# Surrogate-model predictions for possibly hypothetical materials

With ML-HSE06 on a learned potential's paths, we obtain for O diffusion via vacancies in triclinic C12H20N10O6Zn in P-1, triclinic (ion charge: -2, path: the easiest) an Em of 1.0 eV.

Calculations on rhombohedral CaScPaO4 (10-11) in R-3m, rhombohedral with ML-r2SCAN yield a surface energy σ of 1.1 J m-2.

Calculations on monoclinic Tl3O3N in P2_1/m, monoclinic with ML-r2SCAN yield a B0 of 22 GPa.

With ML-r2SCAN+rVV10 with HSE06 band edges, we obtain for Td-MoTe2/α-In2Se3 monolayer (tetrahedral In down) (remark: this method failed a lab check) a ΦBn of 0.8 eV.